Neural-network predictions for real and hypothetical materials (not first-principles results)

Zr3NbAl4CrP2Pt2 in P-1 was studied in ML-r²SCAN, where its plasma frequency ω_p equals 2.14 eV.

barium bismuth tungsten oxide (Ba2BiWO6) in P21/c, No. 14 was studied in ML-r²SCAN, where its plasma frequency ω_p equals 1.69 eV.

aluminum iridium selenide (Al3IrSe) in R-3m, No. 166 was studied in an ML model of the bands' velocities (r2SCAN, with PBEsol's spin-orbit correction), where its intraband plasma energy at the r2SCAN level equals 3.15 eV.

Within ML-r²SCAN, yttrium aluminum silicide (Y6AlSi2) in Immm, No. 71 is found to have a plasma frequency ω_p of 1.37 eV.

intermetallic SrZnSn5 in Cmc21, No. 36 was studied in ML-r²SCAN, where its plasma frequency ω_p equals 4.02 eV.

Within ML-r²SCAN, TiCo5Mo2 in C2/m is found to have a plasma frequency ω_p of 2.73 eV.

Within ML-r²SCAN, zirconium aluminum iron silicide (Zr2AlFe3Si5) in P4/nmm, No. 129 is found to have a plasma frequency ω_p of 2.23 eV.

Within ML-r²SCAN, intermetallic TiAlBi in Cmcm, No. 63 is found to have a plasma frequency ω_p of 3.33 eV.

Within ML-r²SCAN, Zn4Cr8Si3Ge in F-43m is found to have a plasma frequency ω_p of 2.13 eV.

Within ML-r²SCAN, holmium palladium germanide (Ho2PdGe6) in Amm2, No. 38 is found to have a plasma frequency ω_p of 4.17 eV.

Within ML-r²SCAN, silver aluminum phosphide (Ag4AlP10) in R3m, No. 160 is found to have a plasma frequency ω_p of 2.16 eV.

intermetallic Zr3Ir4 in R-3, No. 148 was studied in ML-r²SCAN, where its plasma frequency ω_p equals 2.57 eV.

Within ML-r²SCAN, lanthanum iron aluminum carbide (La2Fe2Al2C) in C2/m, No. 12 is found to have a plasma frequency ω_p of 1.84 eV.

Within ML-r²SCAN, intermetallic SrAl2 in P6/mmm, No. 191 is found to have a plasma frequency ω_p of 4.26 eV.

Within ML-r²SCAN, intermetallic Mn4Hg in I4/m, No. 87 is found to have a plasma frequency ω_p of 3.65 eV.

Within ML-r²SCAN, Ca2La2InGa2Cu8 in P-4m2, No. 115 is found to have a plasma frequency ω_p of 4.02 eV.

Within ML-r²SCAN, intermetallic Sc4YCu2Au in R-3m, No. 166 is found to have a plasma frequency ω_p of 3.17 eV.

Within ML-r²SCAN, calcium rhodium germanide (Ca2Rh3Ge) in R-3m, No. 166 is found to have a plasma frequency ω_p of 4.23 eV.

Ag5Si2Te7 in C2, No. 5 was studied in ML-r2SCAN+rVV10, where its plasma frequency ω_p equals 1.78 eV.

zirconium tin selenide (Zr10Sn3Se7) in R-3m, No. 166 was studied in ML-r2SCAN+rVV10, where its plasma frequency ω_p equals 2.55 eV.

Ca2Mg4Te2Pt5W6 in Cm was studied in ML-r²SCAN, where its plasma frequency ω_p equals 2.13 eV.

Within ML-r²SCAN, intermetallic YZn in Cmcm, No. 63 is found to have a plasma frequency ω_p of 3.75 eV.

Hf3SiC2 in P63/mmc, No. 194 was studied in ML-r²SCAN, where its plasma frequency ω_p equals 4.84 eV.

Within ML-r²SCAN, LaWMoIn2C in Pmmm, No. 47 is found to have a plasma frequency ω_p of 3.73 eV.